Learned estimates of DFT results for known or invented materials (not simulated directly).

Task: estimate the ML-r2SCAN+rVV10 shifted to the HSE06 gap result for Sr6Al4In2S15 (space group P-3m1).
Answer: birefringence (λ = 589 nm) 0.032

Task: estimate the ML-r²SCAN result for MoPt12Ga3 (space group P4/mmm).
Answer: λ × ρ0 19.7 ×10⁻¹⁶ Ω m²

Q: What does ML-r2SCAN+U give for Ba24CoV7O40 (space group Imm2)?
A: The 13 component of the elastic stiffness tensor in Voigt notation is 52 GPa.

Q: What does ML-r²SCAN give for Si2NiGe2Pt2 (space group P3)?
A: The Pugh's ratio B/G is 2.73.